A fitted model's guesses for known or invented materials

Formula	Symmetry	Theory	Remark	Result
Lu2AgH21C15O6	P2_1/c, No. 14	ML-hybrid DFT (HSE06)	-	estimated band gap 4.80 eV
amorphous Ge66Sr34 oxide	-	ML-DFT (r2SCAN)	a learned potential made the glass	estimated gap with tail states 3.56 eV
Ca3SiPd2	Cmmm, No. 65	ML-DFT (r2SCAN)	-	plasma frequency 3.71 eV
glassy Al19Ti39W42	-	ML-DFT (r2SCAN)	a learned potential made the glass	density 10.19 g/cm³
In0.9375Ga0.0625As/In0.9375Ga0.0625P0.3125Sb0.6875 on InP(001)	-	ML-HSE06 with spin–orbit coupling	this method failed a lab check	electron barrier from the first layer into the second 0.52 eV
La3SbTe2	Immm, No. 71	ML-r2SCAN+rVV10	-	shear modulus 29.7 GPa
C2/m HgCdO2(11-1) on Pnma P2O5(100)	-	ML-r2SCAN+rVV10 with HSE06 band edges	-	valence offset (film less substrate) 4.66 eV
Sr14Gd2Tl7Cu7Hg	Fm-3m, No. 225	ML-r2SCAN, quasi-harmonic to first order	-	mean linear thermal expansion at 300 K by r2SCAN 19.8 10⁻⁶/K
Gd2W2O9	Pbcn, No. 60	ML-hybrid DFT (HSE06)	-	electronic permittivity 4.29
NaGaS2(112)	I-42d, No. 122	ML-r2SCAN+rVV10	-	ionization potential 5.77 eV
Sb2MoRh12W	P-3m1	ML-DFT (r2SCAN)	-	plasma frequency 3.56 eV
K2Sr14Sn3Te9(10-1)	P2, No. 3	ML-r2SCAN+rVV10	-	ionization potential 3.07 eV